Estimates, from a fitted model

Columns: ML-estimated Debye temperature [K]; ML-estimated melting temperature T_m [K]
Rb5SiP3: 170, 980
AsPrSe: 280, 1900
H4Rb2Se6Te: 150, 520
Ba3Sb2: 160, 1600
Au6MnSb2: 140, 930
CuLa2Te4: 200, 1500
CaLi3O4: 640, 1300
Ga2Pt3: 260, 1400